Learned estimates of DFT results for possibly hypothetical materials (not first-principles results).

When triclinic GaAg2KCl6 (P-1, #2) is calculated with ML-DFT-HSE06, the estimated band gap is 3.94 eV.
We ran ML-r2SCAN+rVV10 with HSE06 band edges on Al(100)/1L-MoSi2N4 (remark: this method failed a lab check) and found that its electron barrier is 0.65 eV.